Estimates from a network trained on simulations for known or invented materials (not simulated directly)

ML-r2SCAN shifted to the HSE06 gap run on Sc6MoO12 [R-3, no. 148] finished: direct-transition absorption coefficient α(589 nm) = 0 per μm
ML-r2SCAN shifted to the HSE06 gap run on Pd(SbI4)I [P4/n, no. 85] finished: direct-transition absorption coefficient α(589 nm) = 19 per μm
ML-r2SCAN+U shifted to the HSE06 gap run on SrMn2F6 [P-31m, no. 162] finished: direct-transition absorption coefficient α(589 nm) = 0 per μm
ML-r2SCAN+rVV10 shifted to the HSE06 gap run on AsOI [C2/m, no. 12] finished: direct-transition absorption coefficient α(589 nm) = 0 per μm
ML-r2SCAN+rVV10 shifted to the HSE06 gap run on Mg3SbCl3 [Pm-3m, no. 221] finished: direct-transition absorption coefficient α(589 nm) = 0 per μm
ML-r2SCAN shifted to the HSE06 gap run on Cs3SrCa2H9 [P-3m1, no. 164] finished: direct-transition absorption coefficient α(589 nm) = 0 per μm
ML-r2SCAN shifted to the HSE06 gap run on RaMgPoO6 [P312, no. 149] finished: direct-transition absorption coefficient α(589 nm) = 0 per μm
ML-r2SCAN shifted to the HSE06 gap run on Ba3CuHf2O8 [C2] finished: direct-transition absorption coefficient α(589 nm) = 0 per μm
ML-r2SCAN shifted to the HSE06 gap run on calcium stannate [C2/m, no. 12] finished: direct-transition absorption coefficient α(589 nm) = 0 per μm
ML-r2SCAN shifted to the HSE06 gap run on Ta3P6SO24 [R3, no. 146] finished: direct-transition absorption coefficient α(589 nm) = 0 per μm
ML-r2SCAN shifted to the HSE06 gap run on EuScCd2Tc2O12 [P-1, no. 2] finished: direct-transition absorption coefficient α(589 nm) = 0 per μm
ML-r2SCAN shifted to the HSE06 gap run on Tb(OH)2Cl [Pnma, no. 62] finished: direct-transition absorption coefficient α(589 nm) = 0 per μm
ML-r2SCAN+rVV10 shifted to the HSE06 gap run on C14H22N8O12 [P-1, no. 2] finished: direct-transition absorption coefficient α(589 nm) = 0 per μm
ML-r2SCAN shifted to the HSE06 gap with spin–orbit coupling run on BeZnIn4Se8 [R-3m, no. 166] finished: direct-transition absorption coefficient α(589 nm) = 6 per μm
ML-r2SCAN shifted to the HSE06 gap run on Ca4HfN4 [P-1] finished: direct-transition absorption coefficient α(589 nm) = 0 per μm
ML-r2SCAN+rVV10 shifted to the HSE06 gap run on Li2InYTe4 [I-4] finished: direct-transition absorption coefficient α(589 nm) = 0 per μm
ML-r2SCAN+U shifted to the HSE06 gap run on AcFeGe2O7 [P21/c, no. 14] finished: direct-transition absorption coefficient α(589 nm) = 0 per μm
ML-r2SCAN+rVV10 shifted to the HSE06 gap run on Cu2AgP3H9C12Br3 [P-1, no. 2] finished: direct-transition absorption coefficient α(589 nm) = 0 per μm
ML-r2SCAN shifted to the HSE06 gap run on Ho3AuSiS7 [P63, no. 173] finished: direct-transition absorption coefficient α(589 nm) = 0 per μm
ML-r2SCAN+U shifted to the HSE06 gap run on Nd2TiMn4InSe3O10 [P-1, no. 2] finished: direct-transition absorption coefficient α(589 nm) = 6 per μm
ML-r2SCAN shifted to the HSE06 gap run on tantalum oxyphosphate [P21/c, no. 14] finished: direct-transition absorption coefficient α(589 nm) = 0 per μm
ML-r2SCAN+rVV10 shifted to the HSE06 gap run on ordered Cs0.75Rb0.25FrCl2 [Pbca, no. 61] finished: direct-transition absorption coefficient α(589 nm) = 0 per μm
ML-r2SCAN shifted to the HSE06 gap run on Sc7ZrB24O48 [P1, no. 1] finished: direct-transition absorption coefficient α(589 nm) = 0 per μm
ML-r2SCAN+rVV10 shifted to the HSE06 gap run on Y2Te5O13 [P-1, no. 2] finished: direct-transition absorption coefficient α(589 nm) = 0 per μm
ML-r2SCAN+U shifted to the HSE06 gap run on Ca2MnAl2Ta3O12(OH) [P21/m, no. 11] finished: direct-transition absorption coefficient α(589 nm) = 0 per μm
ML-r2SCAN shifted to the HSE06 gap with spin–orbit coupling run on ordered Ca3BiSb0.5P0.5 [P21/c, no. 14] finished: direct-transition absorption coefficient α(589 nm) = 24 per μm
ML-r2SCAN shifted to the HSE06 gap with spin–orbit coupling run on ordered Cs0.5Rb1.5CdPb [Pm, no. 6] finished: direct-transition absorption coefficient α(589 nm) = 59 per μm
ML-r2SCAN shifted to the HSE06 gap run on K2Rh(HF2)F4 [Pnnm, no. 58] finished: direct-transition absorption coefficient α(589 nm) = 0 per μm
ML-r2SCAN+U+rVV10 shifted to the HSE06 gap run on ZnMo3F20 [P-1] finished: direct-transition absorption coefficient α(589 nm) = 0 per μm
ML-r2SCAN shifted to the HSE06 gap run on Ba4Lu2Rh3Pb6F35 [P21/c, no. 14] finished: direct-transition absorption coefficient α(589 nm) = 0 per μm
ML-r2SCAN+U shifted to the HSE06 gap run on Ba2CoMo2F14 [C2/c] finished: direct-transition absorption coefficient α(589 nm) = 0 per μm
ML-r2SCAN shifted to the HSE06 gap run on Cu2SrS3 [Cc, no. 9] finished: direct-transition absorption coefficient α(589 nm) = 20 per μm